Provenance: each value below was estimated by a machine-learned model emulating the named method, and none was calculated or measured. Some random noise has been added.

The interface segregation energy (referenced to the dopant inside the semiconductor, negative if the best interface site attracts it) for the Te_Si substitutional defect sitting between the TaN film and the Si(111) surface (remark: an idealized interface), according to ML-r2SCAN, is -0.79 eV.
Next is the Cr interstitial at the interface of Au on Si(111) (remark: an idealized interface), where ML-r2SCAN puts the dopant segregation energy (best interface site relative to the semiconductor interior, negative if the interface is preferred) at about -0.91 eV.
Result for the Sn-on-Ge substitution in the interfacial region of V3Pd/Ge(110) (remark: an idealized interface), ML-r2SCAN level, solute segregation energy (energy with the dopant at its preferred interface site less that with it in the semiconductor): about -0.34 eV.
With exchange and correlation described by ML-r2SCAN, the dopant segregation energy (positive if the dopant prefers the semiconductor interior to every interface site) for a single Sn atom replacing Ge at the plane of contact between Hf and Ge(110) (remark: an idealized interface) is -0.68 eV.
For the segregation energy (dopant energy at the best interface site minus that inside the semiconductor) for substitutional P placed at the amorphous HfO2-on-Si3Ge(001) interface (remark: an idealized interface; a learned potential made the glass), the ML-r2SCAN value is -0.9 eV.
The segregation energy per atom (most stable interface position minus a position inside the semiconductor) obtained with ML-r2SCAN for an interstitial Al atom at the interface of Ti on Si(001) (remark: an idealized interface) is -2.1 eV.
Going by ML-r2SCAN, the energy of segregation (dopant at the optimal interface site minus dopant in the semiconductor) for an extra Co atom between lattice sites placed at the Re (hcp)-on-SiGe(110) interface (remark: an idealized interface) should be about -2.6 eV.
The entry for Mg on the Si sublattice at the interface of YZn on Si(001) (remark: an idealized interface) records the ML-r2SCAN best-site segregation energy (interface minus semiconductor interior) as about -2.8 eV.
Method: ML-r2SCAN; property: best-site segregation energy (interface minus semiconductor interior); structure: an extra H atom between lattice sites located at the Si(111)/Sc5Si3 boundary (remark: an idealized interface); value: -1.1 eV.
The dopant segregation energy (positive if the dopant prefers the semiconductor interior to every interface site) obtained with ML-r2SCAN for Sn at a site normally held by Si at the junction of IrSi (MnP type) and SiGe(110) (remark: an idealized interface) is 0.27 eV.
When the N interstitial at the interface of Si(001) with an overlayer of amorphous TiO2 (remark: an idealized interface; a learned potential made the glass) is treated with ML-r2SCAN, the interface segregation energy (referenced to the dopant inside the semiconductor, negative if the best interface site attracts it) is -1.1 eV.
The predicted dopant segregation energy (best interface site relative to the semiconductor interior, negative if the interface is preferred) for Zn at an interstitial site at the CoSi2/Si(110) interface (remark: an idealized interface), using ML-r2SCAN, is -1.8 eV.
The ML-r2SCAN data give the segregation energy (energy change on moving the dopant from inside the semiconductor to its most stable interface site) for S on a host lattice site at the interface that Si(001) forms with TiB (relaxed from COD 9008946) (remark: an idealized interface) as about -2.94 eV.
